{"formula": "tetragonal SnO(001) grown on orthorhombic perovskite YScO3(100)", "xc": "ML-r2SCAN+rVV10", "remark": "this method failed a lab check", "work per unit area to separate the interface into two free surfaces [J/m2]": 0.43}
{"formula": "monolayer WSi2N4 on In(101)", "xc": "ML-r2SCAN+rVV10 with HSE06 band edges", "remark": "this method failed a lab check", "Schottky barrier height for electrons [eV]": 0.76}
{"formula": "crystalline Pd3Al on amorphous ZrO2", "xc": "ML-r²SCAN", "remark": "a learned potential made the glass", "rigid work of separation [J/m2]": 1.46}
{"formula": "CrIr2O6", "sg": "Pbcn", "case": "(211) surface", "xc": "ML-r²SCAN", "workfunction [eV]": 5.82}
{"formula": "rhombohedral Gd2Er4Tl2CdS11", "sg": "R-3m", "xc": "ML-r2SCAN+rVV10", "remark": "4f levels left out", "estimated bandgap energy [eV]": 1.93}
{"formula": "trigonal Mg3ZrBi6O17 (01-13)", "sg": "P-3m1", "xc": "ML-r²SCAN", "surface energy [J/m2]": 0.65}
{"formula": "hexagonal CsTa3Se3 (0001)", "sg": "P6_3/m", "xc": "ML-RPBE", "O adsorption energy (RPBE) [eV]": 0.24}
{"formula": "As20Ge33Se41Si6 glass", "xc": "ML-r²SCAN", "remark": "a learned potential made the glass", "ε_s": 14.8}
{"formula": "TaSe4", "sg": "P4/mcc", "case": "(110) surface", "xc": "ML-RPBE", "H adsorption energy (RPBE) [eV]": 0.29}
{"formula": "orthorhombic Sn2S3(001) on top of rhombohedral perovskite CsGeI3(11-20)", "xc": "ML-r2SCAN+rVV10 with HSE06 band edges", "ΔE_v (Sn2S3 relative to CsGeI3) [eV]": -0.29}
{"formula": "cubic Nb3Pt(111)/trigonal CaO2H2(0001)", "xc": "ML-r2SCAN+rVV10 with HSE06 band edges", "remark": "this method failed a lab check", "Schottky barrier height for electrons [eV]": 1.50}
{"formula": "tetragonal BaSrZrTiN4", "sg": "P4mm", "xc": "ML-r²SCAN", "remark": "without LO-TO splitting", "maximum zone-center phonon frequency (no LO-TO splitting) [cm⁻¹]": 779}
{"formula": "amorphous Ga21Sn50Te29", "xc": "ML-r2SCAN+rVV10", "remark": "a learned potential made the glass", "tensile modulus [GPa]": 40.8}
{"formula": "orthorhombic NH4Ga(SnO3)(OH)2", "sg": "Pnma", "xc": "ML-r2SCAN+rVV10", "effective mass of a hole (m*_h) [m₀]": 5.5}
{"formula": "Zn4In3AlP4Se4", "sg": "R3m", "case": "(11-20) surface", "xc": "ML-r²SCAN", "surface energy [J/m2]": 0.58}
{"formula": "tetragonal HgCdTe2", "sg": "P-4m2", "case": "Te vacancy (Va_{Te}) diffusion, ion charge: -2, path: the easiest", "xc": "ML-r2SCAN+rVV10 on a learned potential's paths", "barrier height for migration [eV]": 0.94}